Output of a DFT surrogate for possibly hypothetical materials.

Task: estimate the ML-r2SCAN result for Pr<sub>7</sub>Ga<sub>7</sub>Fe<sub>2</sub>Ir<sub>29</sub>Rh (P4/mmm).
Answer: lowest plasmon energy ħω_pl 17 eV

Q: What does ML-r2SCAN give for Sr2Ir3CuAs4 (P-4m2)?
A: The lowest plasmon energy ħω_pl is 17 eV.

Task: estimate the ML-r2SCAN result for Ba<sub>2</sub>AuSn<sub>3</sub> (Pc).
Answer: lowest plasmon energy ħω_pl 11 eV

Q: What does ML-r2SCAN give for Sr<sub>3</sub>La<sub>3</sub>Sn<sub>4</sub> (Amm2)?
A: The lowest plasmon energy ħω_pl is 12 eV.

Task: estimate the ML-r2SCAN result for IrCoAlGe (P4/mmm).
Answer: lowest plasmon energy ħω_pl 21 eV

Q: What does ML-r2SCAN give for Sr<sub>4</sub>MgTiIn<sub>6</sub>Pd<sub>8</sub> (P-42m)?
A: The lowest plasmon energy ħω_pl is 11 eV.

Q: What does ML-r2SCAN give for Cu<sub>5</sub>Sn<sub>15</sub>Mo<sub>8</sub>Ir<sub>10</sub>Pt<sub>12</sub> (P-42m)?
A: The lowest plasmon energy ħω_pl is 18 eV.

Q: What does ML-r2SCAN give for Sr<sub>2</sub>Cu<sub>3</sub>GaSn<sub>4</sub> (P-4m2)?
A: The lowest plasmon energy ħω_pl is 13 eV.

Q: What does ML-r2SCAN give for Th<sub>16</sub>Ti<sub>3</sub>Cr<sub>2</sub>B<sub>12</sub> (Ia-3)?
A: The lowest plasmon energy ħω_pl is 16 eV.

Task: estimate the ML-r2SCAN result for Sn<sub>3</sub>Mg<sub>2</sub>Co<sub>4</sub> (C2/m).
Answer: lowest plasmon energy ħω_pl 16 eV

Task: estimate the ML-r2SCAN result for BaPt<sub>2</sub>Ir (P4/mmm).
Answer: lowest plasmon energy ħω_pl 11 eV

Task: estimate the ML-r2SCAN result for Sc2Be (P63/mmc).
Answer: lowest plasmon energy ħω_pl 13 eV

Q: What does ML-r2SCAN give for Ni<sub>15</sub>Au<sub>4</sub> (R-3m)?
A: The lowest plasmon energy ħω_pl is 12 eV.

Task: estimate the ML-r2SCAN result for Fe<sub>2</sub>CIn (P6<sub>3</sub>/mmc).
Answer: lowest plasmon energy ħω_pl 13 eV

Task: estimate the ML-r2SCAN result for Re<sub>8</sub>RuOs (Pm).
Answer: lowest plasmon energy ħω_pl 14 eV

Q: What does ML-r2SCAN give for Mn<sub>3</sub>N<sub>2</sub>Se (P-3m1)?
A: The lowest plasmon energy ħω_pl is 17 eV.

Task: estimate the ML-r2SCAN result for Mg4YTi5 (P4/mmm).
Answer: lowest plasmon energy ħω_pl 14 eV

Q: What does ML-r2SCAN give for ScIrSi (R3m)?
A: The lowest plasmon energy ħω_pl is 19 eV.

Task: estimate the ML-r2SCAN result for Y<sub>4</sub>ScZn<sub>3</sub>Rh<sub>5</sub>Au<sub>2</sub> (P1).
Answer: lowest plasmon energy ħω_pl 12 eV

Q: What does ML-r2SCAN give for CaAl<sub>2</sub> (Fm-3m)?
A: The lowest plasmon energy ħω_pl is 13 eV.

Task: estimate the ML-r2SCAN result for Rh<sub>3</sub>CuZn<sub>4</sub> (I4/mmm).
Answer: lowest plasmon energy ħω_pl 16 eV

Task: estimate the ML-r2SCAN result for ordered Cu<sub>3</sub>Si<sub>0.5</sub>Sn<sub>0.5</sub> (P-6m2).
Answer: lowest plasmon energy ħω_pl 16 eV

Task: estimate the ML-r2SCAN result for La<sub>5</sub>Zr<sub>4</sub>Ni<sub>2</sub>PdAu<sub>2</sub> (I4/mcm).
Answer: lowest plasmon energy ħω_pl 12 eV

Task: estimate the ML-r2SCAN result for Y3Pt12Ge (P4/mmm).
Answer: lowest plasmon energy ħω_pl 13 eV